{"formula": "Cs2Cr2UO9(NO3)2", "sg": "P-1", "xc": "ML-r²SCAN", "energy of formation [eV per atom]": -1.72}
{"formula": "Ga2CuKTe4", "sg": "I-4", "xc": "ML-HSE06+D3", "energy of formation [eV per atom]": -0.50}
{"formula": "RhV3Be2Hf4", "sg": "R-3m", "xc": "ML-r²SCAN", "energy of formation [eV per atom]": -0.23}
{"formula": "C4H6S4", "sg": "P2_1/c", "xc": "ML-r²SCAN+rVV10", "energy of formation [eV per atom]": 0.01}
{"formula": "Bi4LuGe4O14(AsO4)", "sg": "P1", "xc": "ML-r²SCANh", "energy of formation [eV per atom]": -1.76}
{"formula": "PdIr3Y2Si4", "sg": "P-4m2", "xc": "ML-r²SCAN", "energy of formation [eV per atom]": -1.07}
{"formula": "Al3Ni2Sc5", "sg": "Cmcm", "xc": "ML-r²SCAN", "energy of formation [eV per atom]": -0.48}
{"formula": "Ta6MgC3S6", "sg": "P3m1", "xc": "ML-r²SCAN", "energy of formation [eV per atom]": -1.10}
{"formula": "ZnMgPd", "sg": "I4mm", "xc": "ML-r²SCAN", "energy of formation [eV per atom]": -0.49}
{"formula": "AlNbTa2", "sg": "P4/mmm", "xc": "ML-r²SCAN", "energy of formation [eV per atom]": -0.17}
{"formula": "TiZnCa2O5", "sg": "Pnma", "xc": "ML-r²SCAN+rVV10", "energy of formation [eV per atom]": -3.01}
{"formula": "Co5SrP3", "sg": "Cmcm", "xc": "ML-r²SCAN", "energy of formation [eV per atom]": -0.60}